These calculated values have been blurred a little, so none is exact.

When vacancy-mediated Nb diffusion on the Ru sublattice in hcp ruthenium is treated with approximate r2SCAN, the vacancy formation energy E_f is about 2.9 eV.
For a system consisting of vacancy-mediated Zn diffusion on the Au sublattice in fcc gold, the approximate r2SCAN vacancy formation energy E_f is 0.5 eV.
The entry for vacancy-mediated Ti diffusion on the Nb sublattice in bcc niobium records the approximate r2SCAN vacancy formation energy E_f as 2.83 eV.
Within approximate r2SCAN, the vacancy formation energy E_f for vacancy-mediated Nb diffusion on the Cu sublattice in fcc copper comes to about 0.9 eV.
The approximate r2SCAN prediction for the vacancy formation energy E_f of vacancy-mediated Ge diffusion on the Cu sublattice in fcc copper is 1.38 eV.
For reference, the approximate r2SCAN vacancy formation energy E_f for vacancy-mediated W diffusion on the Mo sublattice in bcc molybdenum is 3.01 eV.
In approximate r2SCAN, the vacancy formation energy E_f associated with vanadium migration by the vacancy mechanism in Ti (P63/mmc, hcp, on Ti's site, paired with a vacancy of Ti) (remark: The search reached its limit of time before it had tried every likely hop, so a lower path is likelier than usual) is 2.0 eV.
Next is Ga migration by the vacancy mechanism in Ni (Fm-3m, fcc, on Ni's site, paired with a vacancy of Ni), where approximate r2SCAN puts the vacancy formation energy E_f at 1.52 eV.
The value we adopt for the approximate r2SCAN vacancy formation energy E_f of vacancy-mediated Ga diffusion on the Nb sublattice in bcc niobium is 3.0 eV.
Based on approximate r2SCAN, the vacancy formation energy E_f for vacancy-mediated Ag diffusion on the Ta sublattice in bcc tantalum is estimated at 3.4 eV.
The short answer is that the approximate r2SCAN vacancy formation energy E_f for Au migration by the vacancy mechanism in Ag (Fm-3m, fcc, on Ag's site, paired with a vacancy of Ag) is 0.5 eV.
For the vacancy formation energy E_f for vacancy-mediated Ag diffusion on the Ir sublattice in fcc iridium, the approximate r2SCAN value is about 1.23 eV.
Modelling vanadium migration by the vacancy mechanism in W (Im-3m, bcc, on W's site, paired with a vacancy of W) with approximate r2SCAN, one finds that the vacancy formation energy E_f is about 3.85 eV.
Entry for vacancy-mediated Mg diffusion on the Rh sublattice in fcc rhodium: approximate r2SCAN vacancy formation energy E_f = about 1.8 eV.
Question: For Mg migration by the vacancy mechanism in Al (Fm-3m, fcc, on Al's site, paired with a vacancy of Al), what is the vacancy formation energy E_f in approximate r2SCAN? Answer: about 0.66 eV.
The vacancy formation energy E_f obtained with approximate r2SCAN for vacancy-mediated Mg diffusion on the W sublattice in bcc tungsten is 3.45 eV.
